# Properties predicted by machine learning for real and hypothetical materials

Crystal, Symmetry, Case, Functional, Remark, Result
Sr₂MgMoO₆, #14, (010) slab, ML-r2SCAN meta-GGA, -, IP 6.02 eV
NbKrF7, P21/c, -, ML-HSE06 hybrid DFT, -, ε_inf 2.22
amorphous Si52Hf48 oxide, -, -, ML-r2SCAN+rVV10, a learned potential made the glass, density ρ 5.39 g/cm³
"InAlSb (In content 37.5%)/In₀.₂₅Al₀.₇₅As₀.₃₇₅Sb₀.₆₂₅ heterojunction, coherently strained to (001)-oriented GaSb", -, -, ML-HSE06 with spin–orbit coupling, this method failed a lab check, electron barrier from In₀.₃₇₅Al₀.₆₂₅Sb into In₀.₂₅Al₀.₇₅As₀.₃₇₅Sb₀.₆₂₅ -0.13 eV
Rb₄TlOsBr₄Cl₆, #139, -, ML-r2SCAN+rVV10, -, hole eff. mass 2.28 mₑ
Cd4SeS3, R3m, Sm on Cd's site, ML-HSE06 hybrid DFT, further charges may be stable; 4f levels left out, charge-state transition level (0/+) referenced to the VBM 1.69 eV
Ta₃₆MgSi₁₇C₁₈, #160, -, ML-r2SCAN meta-GGA, -, formation energy from the elements -0.55 eV atom⁻¹
P63/mmc PtSn(10-10) on I41/a BaMoO4(001), -, -, ML-r2SCAN+rVV10, this method failed a lab check, interface separation energy 0.45 J/m2
tetragonal Sn(110) on top of tetragonal MgSb₂O₆(100), -, -, ML-r2SCAN+rVV10, this method failed a lab check, interface separation energy 1.43 J/m2
ScRh/BAs(001) Schottky contact, -, -, ML-r2SCAN meta-GGA, -, interface energy 0.59 J/m2
"cubic TiN(100) on a cubic RuTe₂(110) substrate, lattice match 3", -, -, ML-r2SCAN+rVV10 with HSE06 band edges, this method failed a lab check, Schottky barrier to the conduction band -0.20 eV
non-crystalline S₅₂Te₂₄Zr₂₀Ag₄, -, -, ML-r2SCAN+rVV10, a learned potential made the glass, Young modulus 31.7 GPa
Cs₂BaHfO₄, #216, -, ML-r2SCAN meta-GGA, -, ion-clamped dielectric constant (r²SCAN) 3.04
amorphous Sc0.8Si0.2O1.6 on 4H-SiC, -, -, ML-r2SCAN with hybrid band edges, a learned potential made the glass; this method failed a lab check, electron barrier from 4H-SiC into Sc₀.₈Si₀.₂O₁.₆ 1.13 eV
Ba₂Sr₇Ca₂, #166, -, ML-r2SCAN meta-GGA, -, formation energy from the elements 0.03 eV atom⁻¹
"InAs/InGaAs (In content 68.75%) heterojunction, coherently strained to (001)-oriented InP", -, -, ML-HSE06 with spin–orbit coupling, this method failed a lab check, hole barrier from InAs into In₀.₆₈₇₅Ga₀.₃₁₂₅As 0.10 eV
Cu, Fm-3m, dilute Mn solute, ML-r2SCAN meta-GGA, -, solution energy E_sol (elemental solute reference) 0.16 eV
Ca₂ZnN₂, #139, Nᵢ center, ML-r2SCAN with HSE06 band edges, further charges may be stable, charge-state transition level (0/+) referenced to the VBM 0.46 eV
"tetragonal AgAlS₂(101) on top of cubic Ge(100), lattice match 2", -, -, ML-r2SCAN+rVV10, this method failed a lab check, interface separation energy 1.00 J/m2
a-W₈₃Zr₉Si₅B₃, -, -, ML-r2SCAN meta-GGA, a learned potential made the glass, density ρ 16.17 g/cm³
C₁₈H₂₈N₂O₉, #5, -, ML-r2SCAN+rVV10, -, B0 15.2 GPa
amorphous SiO₂/HfO₂ stack with an oxide layer whose cations are 75% ytterbium and 25% strontium, -, -, ML-r2SCAN meta-GGA, a learned potential made the glass; this method failed a lab check; the HfO2 is largely crystalline, threshold voltage shift -0.528 V
BaGaSnH, P3m1, H vacancy, ML-DD-RSH-CAM, further charges may be stable, charge-state transition level (−/0) referenced to the VBM 0.54 eV
HoPt12, Immm, (012) surface, ML-r2SCAN meta-GGA, -, surface formation energy 1.62 J/m2
Zn₀.₉Hf₀.₁O₁.₁ deposited on In₂AsP, -, -, ML-r2SCAN with hybrid band edges, a learned potential made the glass; this method failed a lab check, electron barrier from In₂AsP into Zn₀.₉Hf₀.₁O₁.₁ 0.73 eV
MgTiZn₂In, #38, -, ML-r2SCAN meta-GGA, -, predicted bandgap energy 0.00 eV
non-crystalline La₀.₅₄Si₀.₄₆O₁.₅₁N₀.₁₅, -, -, an ML model of a learned potential, -, density ρ 4.84 g/cm³
SnP2O6F2, P-3, -, ML-r2SCAN+rVV10, without LO-TO splitting, ω_max(Γ) 1189 cm^-1
NiAl/AlGaN₂(101̄0) Schottky contact, -, -, ML-r2SCAN meta-GGA, -, interface energy 1.63 J/m2
LaScZn3SnGeAu2, P1, (001) surface, ML-r2SCAN meta-GGA, -, surface formation energy 0.95 J/m2
Mg₂HfO₄, #91, N_O center, "an ML model of the study of a defect (r2SCAN, against HSE06's band edges)", further charges may be stable, "defect formation energy E_f (EF at midgap, most favorable chemical potentials) 1.75 eV"
amorphous Ta54Si36Y10 oxide, -, -, ML-r2SCAN meta-GGA, a learned potential made the glass, predicted gap with tail states 3.85 eV